At the ML-r2SCAN meta-GGA level, TlBa4SbO8 [P-1] shows a CBM effective mass of 0.5 m0. According to ML-r2SCAN meta-GGA, V9Li2S2 [C2/m, No. 12] has a predicted E_gap of 0.0 eV. According to ML-HSE06 hybrid DFT, TlMnCl3·2H2O [P-1, No. 2] has a high-frequency dielectric constant of 3.1. At the ML-r2SCAN+rVV10 level, Fddd TiGe2(010) on P63/mmc BaNiO3(10-10) (remark: this method failed a lab check) shows an interfacial work of separation of 1.2 J m⁻². At the ML-r2SCAN+rVV10 with HSE06 band edges level, InP(110) covered by cubic GaN(110), coincidence cell 3 shows a valence band discontinuity ΔE_v (positive if higher in GaN) of -1.1 eV. According to ML-HSE06 hybrid DFT, VSi4N7 [P6_3mc, No. 186] has a predicted E_gap of 1.8 eV. At the ML-HSE06 hybrid DFT level, a (01-12)-oriented TlZn2BO3F2 surface [R32, No. 155] (from the bulk band edges) shows a VBM depth below vacuum of 7.2 eV. At the ML-r2SCAN meta-GGA level, the a-HfO2–largely disordered AlIr interface (remark: a learned potential made the glass) shows an unrelaxed work of separation of 3.1 J m⁻². At the ML-r2SCAN meta-GGA level, Au2Sr3 [P4/mbm, No. 127] shows an incompressibility of 33 GPa. At the ML-r2SCAN+rVV10 with HSE06 band edges level, YN(100) covered by LiF(100), coincidence cell 2 shows a valence band discontinuity ΔE_v (positive if higher in LiF) of -5.8 eV. According to ML-r2SCAN, quasi-harmonic to first order, LuAsO4 [I4_1md, No. 109] has a direction-averaged linear expansion coefficient α_L(300 K) computed with the r2SCAN functional of 6 ×10⁻⁶ K⁻¹. At the ML-r2SCAN meta-GGA level, a (10-11)-oriented Ni2HfYP2 surface [P6_3/mmc, No. 194] shows a surface formation energy of 1.8 J m⁻². According to ML-r2SCAN+rVV10, Ir(001) bonded to Ti-terminated Ti5Si3(0001) (remark: this method failed a lab check) has an interfacial work of separation of 5.5 J m⁻². At the ML-r2SCAN meta-GGA level, LiAl2Co2AgO7 [P21/c] shows an E_f of -2.1 eV atom⁻¹. According to ML-r2SCAN meta-GGA, Mg4TeSe3O16 [Cmcm, No. 63] has a shear elastic modulus of 46 GPa. According to ML-r2SCAN meta-GGA, MgTiRh2 [P4/mmm] has a predicted E_gap of 0.0 eV. According to ML-r2SCAN meta-GGA, a (0001)-oriented Pt10Cu6Co5MnLi2 surface [P-31m, No. 162] has a surface formation energy of 1.1 J m⁻². At the ML-r2SCAN meta-GGA level, TiLi2CO5 [P4/nmm, No. 129] shows a hole mass of 2.2 m0. At the ML-HSE06+SOC level, the interface of In0.375Al0.5625Ga0.0625N with In0.125Al0.75Ga0.125N, pseudomorphic on Al0.1875Ga0.8125N(10−10) (remark: this method failed a lab check) shows a conduction band discontinuity ΔE_c (positive if higher in In0.125Al0.75Ga0.125N) of 0.9 eV. At the ML-r2SCAN+rVV10 level, monolayer BiOBr on Ti2CCl2 shows an unrelaxed work of separation W_sep of 0.2 J m⁻². At the ML-r2SCAN meta-GGA level, the (20-1) surface of CaAgCuCl4 [C2/m] shows a VBM depth below vacuum of 5.7 eV. According to ML-r2SCAN meta-GGA, a (101)-oriented HgRbO surface [I4/mmm, No. 139] has a surface formation energy of 0.2 J m⁻². According to ML-r2SCAN with HSE06 band edges, P substituting for S in Zn3Li6As4S12 [R3, No. 146] (remark: further charges may be stable) has an ε(0/1−) − E_v of 1.3 eV. At the ML-r2SCAN meta-GGA level, LaNi3Ti [I4mm] shows a predicted E_gap of 0.0 eV. According to ML-r2SCAN and r2SCAN+rVV10, NH4La(C2O4)2 [P21/c] has a low-frequency dielectric constant of 6.5. At the ML-r2SCAN+rVV10 with HSE06 band edges level, Fm-3m LiCl(100) on P21/c SrBiO3(011) shows a valence band discontinuity ΔE_v (positive if higher in LiCl) of -2.5 eV. At the ML-r2SCAN+rVV10 level, VAuK2S4 [Fddd, No. 70] shows a CBM effective mass of 4 m0. According to ML-r2SCAN meta-GGA, the a-ZrO2–W3Pb interface, interfacial oxygen 2 nm⁻² (remark: a learned potential made the glass; this method failed a lab check) has an effective work function (EWF) of 4.3 eV. At the ML-r2SCAN meta-GGA level, CoMg2CaSiB4 [P6_3/mmc, No. 194] shows a room-temperature resistivity of 25 μΩ-cm. According to ML-r2SCAN with hybrid band edges, a-Ta0.7Si0.3O2.35 in contact with InAs (remark: a learned potential made the glass; this method failed a lab check) has a CBO (barrier for electrons) of 2.8 eV. According to ML-HSE06 hybrid DFT, N substituting for Se in In2ZnTeSe3 [P1, No. 1] (remark: further charges may be stable) has an ε(0/1−) − E_v of 0.6 eV. At the ML-r2SCAN meta-GGA level, Na2SeO3 [P-3, No. 147] shows a high-frequency dielectric constant of 2.6.